{"compound": "Hg2Cd2ZnSe5", "space_group": "I-4m2", "system": "interstitial H", "method": "an ML model of the study of a defect (r2SCAN+rVV10, against HSE06's band edges)", "remark": "further charges may be stable", "defect formation energy E_f (E_F at midgap, most favorable chemical potentials) [eV]": 0.98}
{"compound": "IrSc3O6", "space_group": "R-3", "system": "H interstitial defect (H_i)", "method": "an ML model of the study of a defect (r2SCAN, against HSE06's band edges)", "remark": "further charges may be stable", "defect formation energy E_f (E_F at midgap, most favorable chemical potentials) [eV]": 2.03}
{"compound": "ordered SrHf0.5Zr0.5O3", "space_group": "P21/c", "system": "Cu interstitial defect (Cu_i)", "method": "an ML model of the study of a defect (r2SCAN, against HSE06's band edges)", "remark": "further charges may be stable", "defect formation energy E_f (E_F at midgap, most favorable chemical potentials) [eV]": 3.05}
{"compound": "TlIrSrH6", "space_group": "F-43m", "system": "vacancy on the Sr sublattice (V_Sr), under the most favorable growth conditions for the defect", "method": "ML-r2SCAN with HSE06 band edges", "remark": "further charges may be stable", "defect formation energy at mid-gap [eV]": 2.03}
{"compound": "ordered InAs0.5P0.5", "space_group": "I-42d", "system": "P on the In site (P_In), under the most favorable growth conditions for the defect", "method": "ML-r2SCAN+rVV10 with HSE06 band edges", "remark": "further charges may be stable", "defect formation energy at mid-gap [eV]": 1.46}
{"compound": "BeZnGe2N4", "space_group": "I-4", "system": "Mg-on-Zn substitution (Mg_Zn), under the most favorable growth conditions for the defect", "method": "ML-r2SCAN with HSE06 band edges", "remark": "further charges may be stable", "defect formation energy at mid-gap [eV]": 0.31}
{"compound": "AgCuCdSiSe4", "space_group": "I-4", "system": "F on Se's site, in the growth that favours it most", "method": "ML-r2SCAN with HSE06 band edges", "remark": "further charges may be stable", "defect formation energy at mid-gap [eV]": 1.31}
{"compound": "Hf7SiO16", "space_group": "P1", "system": "H interstitial defect (H_i)", "method": "an ML model of the study of a defect (r2SCAN, against HSE06's band edges)", "remark": "further charges may be stable", "defect formation energy E_f (E_F at midgap, most favorable chemical potentials) [eV]": 0.90}
{"compound": "SrO", "space_group": "Fm-3m", "system": "Tm-on-Sr substitution (Tm_Sr), under the most favorable growth conditions for the defect", "method": "ML-r2SCAN with HSE06 band edges", "remark": "further charges may be stable", "defect formation energy at mid-gap [eV]": -1.42}
{"compound": "Mo8HgMg4O22", "space_group": "P4bm", "system": "F-on-O substitution (F_O), under the most favorable growth conditions for the defect", "method": "ML-r2SCAN with HSE06 band edges", "remark": "further charges may be stable", "defect formation energy at mid-gap [eV]": 0.40}
{"compound": "SrSiO3", "space_group": "C2/c", "system": "H interstitial defect (H_i)", "method": "an ML model of the study of a defect (r2SCAN, against HSE06's band edges)", "remark": "further charges may be stable", "defect formation energy E_f (E_F at midgap, most favorable chemical potentials) [eV]": 1.12}
{"compound": "BeHgSe2", "space_group": "P3m1", "system": "Li-on-Be substitution (Li_Be), under the most favorable growth conditions for the defect", "method": "ML-r2SCAN+rVV10 with HSE06 band edges", "remark": "further charges may be stable", "defect formation energy at mid-gap [eV]": -0.21}